According to ML-r²SCAN, rhombohedral yttrium neptunium oxide (Y6NpO12) (R-3) (at 300 kelvin) has an isotopically pure lattice thermal conductivity of 5.9 W/(m K).